Compound & Symmetry & System & Method & Remark & Result \\
\hline
Cd2TeS & I-42d & substitutional Li on the Cd site & ML-DD-RSH-CAM & further charges may be stable & acceptor level (0/1−) above E_v 0.18 eV \\
K4Cu2Te2S & P-1 & - & ML-r2SCAN+rVV10 & - & K_0 19.1 GPa \\